All values below are estimates from a machine-learned model of what the named method would give, not calculations or measurements. Some random noise has been added.

The ML-predicted HSE06 result for the defect-pair binding energy (all species neutral, positive for attraction) of the La vacancy with Cd on the Al sublattice as its nearest neighbour in rhombohedral LaAlO3 is -0.3 eV.
The ML-predicted r2SCAN value of the minimum segregation energy (interface minus semiconductor interior, at the most favourable site) for a single Zn interstitial at the Os/Ge(111) interface (remark: an idealized interface) is -1.7 eV.
For reference, the ML-predicted r2SCAN segregation energy (negative when the best interface site is more stable than a site inside the semiconductor) for Be on the Si sublattice placed at the amorphous Al0.5Ca0.5O0.91N0.23-on-Si3Ge(001) interface (remark: an idealized interface; a learned potential made the glass) is -0.6 eV.
For the Pb(001)/Ti-ended 211 MAX-type Ti2AlC(0001) boundary decorated with 3.1 B atoms per square nanometre (remark: this method has passed no lab check, and failed one on pairs that react), the interfacial work of separation (both surfaces relaxed, impurity retained by the one that binds it more strongly) at the ML-predicted r2SCAN+rVV10 level of theory is 2.28 J/m2.
Here the binding energy of the added interstitial for a single Zn interstitial added to the dopant-decorated vacancy SV in germanium (remark: all defects neutral) is given by ML-predicted HSE06 as about 4.25 eV.
The table lists the ML-predicted r2SCAN+rVV10 relaxed adhesion energy (work per area to split the interface, minimized over which surface keeps the impurity) for a layer of In(101) on a substrate of ScPO4(100) (zircon structure) with a sheet density of 4.4e14 C atoms per cm² sandwiched between them (remark: this method failed a lab check: a work of adhesion's change between two substrates) as 0.6 J/m2.
Entry for Te occupying one Si site in the interfacial region of Ti (hcp)/Si(001) (remark: an idealized interface): ML-predicted r2SCAN dopant segregation energy = about -1.8 eV.
The ML-predicted HSE06 functional places the binding energy (cost of moving the two defects far apart, all species neutral) for a complex of substitutional Pt on the N site and As occupying one N site at nearest-neighbour separation in Si2N2O (Cmc21) at about 0.47 eV.
Method: ML-predicted HSE06; property: binding energy (energy released when two neutral defects form a neutral pair); structure: the nearest-neighbour pair of a single vanadium atom replacing Si and interstitial Zr in SiGe, ordered as zinc blende (the real alloy is random); value: 1.7 eV.
Within ML-predicted HSE06, the binding energy (drop in energy from two distant neutral defects to one neutral pair) for the nearest-neighbour pair of Mg at a site normally held by Ge and a single Co atom replacing Si in SiGe comes to about 1.00 eV.
Entry for the nearest-neighbour pair of a vacant Se site and Ga substituting for Mo in monolayer MoSe2: ML-predicted HSE06 binding energy (drop in energy from two distant neutral defects to one neutral pair) = 2.1 eV.
Note that the ML-predicted HSE06 neutral-pair binding energy (positive when the pair is more stable than its separate neutral parts) for Te substituting for O and the C_In substitutional defect on neighbouring sites in In2O3 is 0.9 eV.
Next is the complex formed when an interstitial O atom joins the dopant-decorated vacancy Se2V in germanium (remark: all defects neutral), where ML-predicted HSE06 puts the incremental interstitial binding energy at about 1.9 eV.
For Ir(111)/MgWO4(010) (wolframite structure) with a sheet density of 1.4e15 B atoms per cm² between film and substrate (remark: not checked against measurements), the work of separation (relaxed separated slabs minus the joined interface, per unit area, with the impurity on its preferred side) expected from ML-predicted r2SCAN is about 1.2 J/m².
